Estimates for ideal, clean interfaces

ML-predicted r²SCAN+rVV10 run on YOF(0001) [R-3m] with a Hf(0001) [P63/mmc] overlayer (remark: this method failed a lab check: work of separation) finished: work of separation per unit area = 0.8 J m-2
ML-predicted r²SCAN+rVV10 run on Be(0001) [P63/mmc] with a HfC(100) [Fm-3m] overlayer finished: work of separation per unit area = 2.05 J m-2
ML-predicted r²SCAN+rVV10 run on MnTe(10-10) [P63/mmc] with a Mg3NF3(100) [Pm-3m] overlayer finished: work of separation per unit area = 0.37 J m-2
ML-predicted r²SCAN+rVV10 run on Pt(111) [Fm-3m] with a TaB2(10-12) [P6/mmm] overlayer finished: work of separation per unit area = 4.72 J m-2
ML-predicted r²SCAN+rVV10 run on RuSi(110) [P213] with a Nb3B4(001) [Immm] overlayer (remark: this method failed a lab check: work of separation) finished: work of separation per unit area = 4.52 J m-2
ML-predicted r²SCAN+rVV10 run on AlInP2(100) [P-4m2] [zincblende (110)] with a K2Te(110) [Fm-3m] overlayer finished: work of separation per unit area = 0.62 J m-2
ML-predicted r²SCAN+rVV10 run on Ba5Nb4O15(0001) [P-3m1] with a Li(110) [Im-3m] overlayer (remark: this method failed a lab check: work of separation) finished: work of separation per unit area = 1.46 J m-2
ML-predicted r²SCAN+rVV10 run on Si-terminated RuSi(111)–V(110) interface (remark: this method has passed no lab check, and failed one on pairs that react) finished: interface separation energy = 4.5 J m-2